Formula; Space group; Functional; Result
Sc11Mg9Ni4; Cmmm, orthorhombic; ML-r2SCAN+rVV10; plasma frequency 2.45 eV
Ta2HgC; P6_3/mmc, hexagonal; ML-r2SCAN; energy of formation -0.34 eV/atom